Surrogate-model predictions (not calculations):

- TaMo(110) surface (space group Fd-3m): ML-r2SCAN WF 4.66 eV
- LiAgGa (space group P-6m2): ML-r2SCAN formation energy -0.21 eV atom⁻¹
- largely disordered Pb3Zr on amorphous ZrO2: ML-r2SCAN (remark: a learned potential made the glass) work of separation with slabs frozen at the interface geometry 1.40 J/m2
- Co34Zn12N11(110) surface (space group Cmmm): ML-RPBE RPBE-calculated adsorption energy E_ads for OH -0.32 eV